Properties predicted by machine learning for materials that may not exist.

[ML-r²SCAN+D3] non-crystalline S28Se31Ga41 (remark: a learned potential made the glass): estimated bandgap energy with band tails omitted = 2.20 eV